Estimated by a model fitted to DFT

surrogate r2SCAN+rVV10 gives the R-3m Y2C(0001)/R-3 BaSnF6(11-20) interface (remark: this method failed a lab check: work of separation) a work of separation (WoS) of 4.06 J/m². surrogate r2SCAN+rVV10 gives the Ta(110)/Mo-ended SrMoO3(001) interface (remark: this method has passed no lab check, and failed one on pairs that react) an interfacial cleavage energy of 3.68 J/m². surrogate r2SCAN+rVV10 predicts that the Ni(001)/W2C(101) interface (remark: this method has passed no lab check, and failed one on pairs that react) has an interfacial cleavage energy of 4.52 J/m². surrogate r2SCAN+rVV10 gives the I4/mcm Ta2Ni(110)/Pm-3m PrMg(111) interface a work of separation (WoS) of 3.13 J/m². surrogate r2SCAN+rVV10 gives the P-6m2 MoP(10-10)/I4/mcm W5Si3(100) interface a work of separation (WoS) of 2.38 J/m². surrogate r2SCAN+rVV10 predicts that I-42d CuGaTe2(110) on F-43m ZnTe(110) has a work of separation (WoS) of 0.92 J/m². surrogate r2SCAN+rVV10 predicts that Fm-3m Al(111) on P-3m1 CaCd2Sb2(0001) (remark: this method failed a lab check: work of separation) has a work of separation (WoS) of 0.9 J/m². surrogate r2SCAN+rVV10 predicts that P63/mmc Cr2AlC(0001) on Immm CsS(010) (remark: this method failed a lab check: work of separation) has a work of separation (WoS) of 1.59 J/m².